Estimates from a network trained on simulations for materials that may not exist (not simulated directly):

When K3BiO3 (P213) (at 300 K) is calculated with ML-r²SCAN+rVV10, the phonon frequency below which 90% of the heat is carried is 73 cm^-1. We ran ML-r2SCAN meta-GGA on ZrZnN2 (Pnma) (T/K = 300) and found that its phonon frequency below which 90% of the heat is carried is 222 cm^-1. We ran ML-r2SCAN meta-GGA on C5H15B10IO2 (P-1) (at 300 K) and found that its phonon frequency below which 90% of the heat is carried is 108 cm^-1. When RuOsP8 (P-31c) (at 300 K) is calculated with ML-r²SCAN+rVV10, the phonon frequency below which 90% of the heat is carried is 193 cm^-1. We ran ML-r2SCAN meta-GGA on NaOsO3 (R3c) (at 300 K) and found that its phonon frequency below which 90% of the heat is carried is 190 cm^-1. When C20H11ClN2O2 (P-1) (T/K = 300) is calculated with ML-r²SCAN+U, the phonon frequency below which 90% of the heat is carried is 142 cm^-1. We ran ML-r2SCAN meta-GGA on BiCuCs2 (Cmcm) (T/K = 300) and found that its phonon frequency below which 90% of the heat is carried is 60 cm^-1. When CoRe2O8·4H2O (P-1) (at 300 K) is calculated with ML-r²SCAN+U, the phonon frequency below which 90% of the heat is carried is 139 cm^-1. We ran ML-r2SCAN meta-GGA on AlPdCsF6 (Cmm2) (T/K = 300) and found that its phonon frequency below which 90% of the heat is carried is 443 cm^-1. We ran ML-r2SCAN meta-GGA on Cs6Rb3Y2GaO9 (P3m1) (at 300 K) and found that its phonon frequency below which 90% of the heat is carried is 156 cm^-1. We ran ML-r2SCAN meta-GGA on Bi2TeO6 (Pnnm) (at 300 K) and found that its phonon frequency below which 90% of the heat is carried is 180 cm^-1. When RaNiCr2O8 (R-3) (at 300 K) is calculated with ML-r²SCAN+U, the phonon frequency below which 90% of the heat is carried is 171 cm^-1. When Mo2NdTlO8 (P4/nnc) (T/K = 300) is calculated with ML-r2SCAN meta-GGA, the phonon frequency below which 90% of the heat is carried is 347 cm^-1. When BiSrO2F (P21/m) (T/K = 300) is calculated with ML-r2SCAN meta-GGA, the phonon frequency below which 90% of the heat is carried is 241 cm^-1. We ran ML-r²SCAN+U on IrSr2MgO6 (R3) (T/K = 300) and found that its phonon frequency below which 90% of the heat is carried is 201 cm^-1. When Ga2ZnSiAs4 (I-42m) (T/K = 300) is calculated with ML-r2SCAN meta-GGA, the phonon frequency below which 90% of the heat is carried is 107 cm^-1.